Machine-learning estimates, not calculations

At the ML-HSE06 level, the C_In-Li_i complex in zinc-blende InP shows a neutral complex dissociation energy of 0.94 eV.
According to surrogate HSE06, a nearest-neighbor pair of a vacancy on the O site and Sc replacing an Al atom in alpha-Al2O3 (space group R-3c) has a binding energy for all-neutral constituents of 0.56 eV.
At the estimated HSE06 level, a N_Si substitution beside Cl in place of one C atom in 4H-SiC shows a binding energy (positive if they attract) (between neutral defects) of 3.48 eV.
According to ML-predicted HSE06, a missing Ga atom next to an extra, interstitial F atom in zinc-blende GaAs has an energy lowering upon pairing, v_Ga(-2) + F_i(-1) → v_Ga–F_i(-3) of 0.14 eV.
According to ML-predicted HSE06, the Li_i defect directly beside B occupying one Be site in wurtzite BeO has a charge-conserving binding energy for B_Be(-2) + Li_i(-1) → B_Be–Li_i(-3) of 3.83 eV.
According to surrogate HSE06, Sc on Ga's site next to interstitial K in β-Ga2O3 has a binding energy with pair and constituents neutral of 0.12 eV.
According to estimated HSE06, the As_O-V_Zr complex in monoclinic ZrO2 has a pair binding energy for a Fermi level at mid-gap of 4.49 eV.
According to ML-predicted HSE06, F replacing an O atom paired with a Si_Ti substitution in anatase TiO2 has a neutral-state association energy of 0.07 eV.